Estimated by a model fitted to DFT

- cubic NdZn(111) on top of hexagonal TaB₂(0001): surrogate r²SCAN+rVV10 separation work 3.9 J m-2
- cubic Ir(111) on top of rhombohedral Ti₅Al₂C₃(0001): surrogate r²SCAN+rVV10 separation work 6.2 J m-2
- hexagonal SrCuAs(10-10) on top of monoclinic As₂Se₃(010): surrogate r²SCAN+rVV10 separation work 0.7 J m-2
- tetragonal TaRu(111) on top of cubic YMg(110): surrogate r²SCAN+rVV10 separation work 3.5 J m-2
- tetragonal CuAlSe₂(110) on top of tetragonal NiF₂(100): surrogate r²SCAN+rVV10 separation work 0.5 J m-2
- cubic Ac(100) on top of cubic ScF₃(110): surrogate r²SCAN+rVV10 (remark: this method failed a lab check: work of separation) separation work 0.8 J m-2
- cubic LaPt₂(111) on top of trigonal CaMg₂Sb₂(0001): surrogate r²SCAN+rVV10 (remark: this method failed a lab check: work of separation) separation work 1.6 J m-2
- hexagonal Zr₅Ge₃(0001) on top of cubic Ta(100): surrogate r²SCAN+rVV10 separation work 3.5 J m-2
- tetragonal MgTa₂O₆(100) on top of rhombohedral GeTe(11-20): surrogate r²SCAN+rVV10 separation work 0.3 J m-2
- orthorhombic AlO₂H(100) on top of hexagonal BeO(11-20): surrogate r²SCAN+rVV10 separation work 0.5 J m-2
- cubic NbO(100) on top of cubic Au(111): surrogate r²SCAN+rVV10 separation work 3.1 J m-2
- cubic FeSi(110) on top of tetragonal CdSnAs₂(110): surrogate r²SCAN+rVV10 separation work 2 J m-2
- cubic RbBr(100) on top of SiO₂(001) [P4₁2₁2]: surrogate r²SCAN+rVV10 separation work 1.2 J m-2
- Sr(001)/Zr-terminated Zr₂SnC(0001) stack: surrogate r²SCAN+rVV10 (remark: this method has passed no lab check, and failed one on pairs that react) ideal work of separation (W_sep) 1.6 J m-2
- I4/mcm Fe2B(101) on Fd-3m Si(110): surrogate r²SCAN+rVV10 (remark: this method failed a lab check: work of separation) separation work 3.4 J m-2
- cubic Si(110) on top of trigonal BaMg₂As₂(0001): surrogate r²SCAN+rVV10 separation work 1.1 J m-2
- cubic YIr₂(111) on top of W(100) [Im-3m]: surrogate r²SCAN+rVV10 separation work 4.6 J m-2
- cubic Ca(100) on top of cubic ThSe(100): surrogate r²SCAN+rVV10 separation work 0.8 J m-2
- Ti(0001)/Sc-terminated ScB₂(0001) stack: surrogate r²SCAN+rVV10 (remark: this method has passed no lab check, and failed one on pairs that react) ideal work of separation (W_sep) 3.4 J m-2
- orthorhombic Mo₂C(101) on top of cubic Ni(100): surrogate r²SCAN+rVV10 separation work 4.3 J m-2
- R-3m Ge4As2Te7(0001) on Fm-3m Be2C(111): surrogate r²SCAN+rVV10 separation work 0.4 J m-2
- hexagonal YGa₂(0001) on top of hexagonal HfB₂(11-20): surrogate r²SCAN+rVV10 separation work 3 J m-2
- W(110) [Pm-3n] on top of trigonal Pr₂O₂S(0001): surrogate r²SCAN+rVV10 (remark: this method failed a lab check: work of separation) separation work 2 J m-2
- hexagonal Ru(0001) on top of cubic LiGa(100): surrogate r²SCAN+rVV10 separation work 3 J m-2